# Neural-network predictions for materials that may not exist (not simulated directly)

## bilayer HfSe
ML-r²SCAN+rVV10 results
remark: this method failed a lab check
reversible work of separation per unit interface area: 0.52 J/m2

## Nb3Ga2Sb (space group Pbcm), (100) surface
ML-r2SCAN results
r2SCAN Ead(CO): -2.3 eV

## Sc3HfH8 (space group Cmmm, #65), (100) surface
ML-PBEsol results
surface energy: 1.5 J/m2

## La2YGa (space group Cmcm, #63), (001) surface
ML-r2SCAN results
surface energy: 0.9 J/m2

## Cs2RuBr6 (space group P1, #1)
ML-r²SCAN+rVV10 and HSE06 results
ε(0): 6.2

## ordered Cd₀.₈₇₅Zn₀.₁₂₅Te (space group F-43m), substitutional U impurity at the Zn site
ML-r²SCAN+rVV10 with HSE06 band edges results
remark: further charges may be stable
(0/-1) acceptor level above the valence band: 2.0 eV

## cubic Ca3BiN (100) contacted by hexagonal NbSi2 (10-10)
ML-r²SCAN+rVV10 with HSE06 band edges results
remark: this method failed a lab check
electron barrier height: 0.7 eV

## orthorhombic Sb2S3 (100) contacted by cubic TiN (100)
ML-r²SCAN+rVV10 with HSE06 band edges results
remark: this method failed a lab check
electron barrier height: 0.1 eV

## cubic AlAs (110) contacted by rhombohedral NiS (02-21)
ML-r²SCAN+rVV10 with HSE06 band edges results
remark: this method failed a lab check
electron barrier height: 1.1 eV

## KTaxSb1−xO3 (x = 0.25)/NaTaO3 (substrate: SrTiO3(001))
an ML model of a dielectric-dependent hybrid + spin-orbit coupling results
remark: this method failed a lab check
Ev(first layer) - Ev(second layer): -0.3 eV

## CaCN2 (calcium cyanamide) (space group Pnma, #62)
ML-r2SCAN results
enthalpy of formation: -1.0 eV atom⁻¹

## F-43m CdSe(110) on F-43m ZnSe(100)
ML-r²SCAN+rVV10 results
remark: this method failed a lab check
work of separation (WoS): 0.7 J/m2

## In7Ga6SbP14 (space group R3, #146)
ML-r2SCAN results
enthalpy of formation: -0.3 eV atom⁻¹

## C6H8N10S2Zn (space group P-1, #2)
ML-r²SCAN+rVV10 results
electron effective mass: 7 m0

## AlNbO4 (aluminium niobate) (space group P2/c, #13), (011) surface, from the bulk band edges
ML-HSE06 results
valence band maximum below the vacuum level: 7.7 eV

## La4Ga2C (space group I4/mmm, #139)
ML-r²SCAN+rVV10 results
bulk modulus B: 53 GPa

## YSc3Hf5Ge8Se24 (space group Cm)
ML-HSE06 results
estimated band gap: 1.2 eV

## CsU2AuS2O14 (space group P-1, #2), (001) surface, from the bulk band edges
ML-r²SCAN+rVV10 results
valence band maximum below the vacuum level: 7.1 eV

## Ga(IO3)3 (space group P63)
ML-HSE06 results
estimated band gap: 5.0 eV

## SrPtBi2 (space group P4/nmm, #129), pair of Pt_Bi and Bi_Pt antisite defects, charge: 0
ML-r2SCAN results
E_f (close antisite pair): 2.0 eV

## SiAc2S4 (space group C2)
ML-r²SCAN+rVV10 results
shear modulus: 27 GPa

## FeCoH2O2F2 (space group R3m, #160)
ML-r²SCAN+rVV10 results
shear modulus: 30 GPa

## cubic BaNbO3 (111)/trigonal GeO2 (01-11) interface, fit 2
ML-r²SCAN+rVV10 results
remark: this method failed a lab check
work of separation (WoS): 3.8 J/m2

## Na3Eu(PO4)2 (space group C2/m, #12)
ML-HSE06 results
high-frequency dielectric constant: 2.7